Values estimated by a neural network (not first-principles results):

When P42/mnm ZnF2(101) on Pnma CsPbBr3(010) is calculated with ML-r²SCAN+rVV10 (remark: this method failed a lab check), the work of separation (WoS) is 0.6 J/m². When R-3m Ge4As2Te7(0001) on R-3m RbTmS2(0001) is calculated with ML-r²SCAN+rVV10 (remark: this method failed a lab check), the work of separation (WoS) is 0.3 J/m². When Pm-3m ScPt(110) on Fm-3m Ag(100) is calculated with ML-r²SCAN+rVV10 (remark: this method failed a lab check), the work of separation (WoS) is 2.2 J/m². When ScSb(100) on a monoclinic MoO2(010) substrate is calculated with ML-r²SCAN+rVV10 (remark: this method failed a lab check), the work of separation (WoS) is 1.3 J/m². When Ta2Te3(20-1) on a TiO2(101) [I41/amd] substrate is calculated with ML-r²SCAN+rVV10 (remark: this method failed a lab check), the work of separation (WoS) is 0.3 J/m². When Fm-3m RbCl(100) on Fm-3m CrN(100) is calculated with ML-r²SCAN+rVV10 (remark: this method failed a lab check), the work of separation (WoS) is 0.4 J/m². We ran ML-r²SCAN+rVV10 on RbSmO2(0001) on a MoSe2(0001) substrate (remark: this method failed a lab check) and found that its work of separation (WoS) is 0.3 J/m². When Ti2AlC(0001) on a cubic ZnS(110) substrate is calculated with ML-r²SCAN+rVV10 (remark: this method failed a lab check), the work of separation (WoS) is 2.8 J/m². We ran ML-r²SCAN+rVV10 on Au(111) on a CuInTe2(110) substrate (remark: this method failed a lab check) and found that its work of separation (WoS) is 1.0 J/m². We ran ML-r²SCAN+rVV10 on Co2FeAl(111) on a ScAuSn(100) substrate (remark: this method failed a lab check) and found that its work of separation (WoS) is 3.0 J/m². We ran ML-r²SCAN+rVV10 on Ba2ZrO4(001) on a Sr(0001) substrate (remark: this method failed a lab check) and found that its work of separation (WoS) is 0.8 J/m². When ScNi2(110) on a CoSi(100) substrate is calculated with ML-r²SCAN+rVV10 (remark: this method failed a lab check), the work of separation (WoS) is 3.9 J/m².